However they are worded, all statements below give machine-learned estimates of the named method's results, not calculations or measurements. Some random noise has been added.

If you need the binding energy (positive if they attract) (between neutral defects) for a Li–Se defect pair (Li_i–Se_As) in aluminum arsenide, surrogate HSE06 gives 0.5 eV.
The surrogate HSE06 functional places the pairing energy for neutral pair from neutral constituents (positive = bound) for a vacancy of Ca next to Re on Ca's site in CaF2 (Fm-3m) at 7.2 eV.
The surrogate HSE06 number for the binding energy (positive if they attract) (between neutral defects) of a magnesium–nitrogen defect pair (Mg_{Hf}–N_{i}) in m-HfO2 is about 2.5 eV.
When a H–Ag defect pair (HO–AgIn) in cubic In₂O₃ is treated with surrogate HSE06, the binding energy (positive if they attract) (between neutral defects) is 1.35 eV.
For reference, the surrogate HSE06 pair binding energy (neutral charge states, negative if unbound) for a single Te atom replacing S paired with Cl on the S sublattice at nearest-neighbour distance in 1L-WS2 is 0.1 eV.
Modelling a defect pair of a Ti vacancy defect and an interstitial Au atom in tetragonal SrTiO3 with surrogate HSE06, one finds that the binding energy of the complex for neutral defects (isolated defects minus complex) is 5.5 eV.
The surrogate HSE06 functional places the binding energy (positive if they attract) (between neutral defects) for interstitial Cu next to interstitial S in 4H-SiC (P63mc) at about 1.9 eV.
The surrogate HSE06 binding energy (neutral defects, positive if bound) for the Hf<sub>Ce</sub>–Ta<sub>i</sub> center in ceria (CeO<sub>2</sub>) is 1.4 eV.
The binding energy for neutral defects (positive means attraction) obtained with surrogate HSE06 for Pd on Si's site next to interstitial Mn in ZrSiO4 (I41/amd) is about 6.70 eV.
With exchange and correlation described by surrogate HSE06, the pairing energy (neutral defects, isolated defects minus complex) for a nearest-neighbor F_C–Pt_i pair in 4H-SiC is 4.7 eV.
Modelling a pair made of a Na atom occupying a Mo lattice site and a vanadium atom occupying a Mo lattice site in 2H-MoS2 (P6_3/mmc) with surrogate HSE06, one finds that the complex binding energy (neutral pair from neutral constituents, energy released on pairing) is 0.6 eV.
